Crystal & Space group & Theory & Resistivity at 300 K [μΩ cm] \\
\hline
PMn$_{2}$Ge$_{2}$ & #139 & ML-r2SCAN & 41.6 \\